Estimated by a model fitted to DFT

Within estimated r²SCAN+rVV10, KTbS₂(0001) with a CaMg₂Sb₂(0001) overlayer is found to have a work of separation per unit area of 0.3 J m-2.

Within estimated r²SCAN+rVV10, LaRh(010) with an YNi₂(100) overlayer is found to have a work of separation per unit area of 2.2 J m-2.